formula, symmetry, method, remark, result
amorphous Sc0.6Al0.4O1.5 on 1L-MoTe2, -, ML-r²SCAN with hybrid band edges, a learned potential made the glass; this method failed a lab check, CBO (Sc0.6Al0.4O1.5 − MoTe2) 2.14 eV
LiNa2Cs3N18, P2, ML-DFT-r2SCAN, -, shear modulus G 7.2 GPa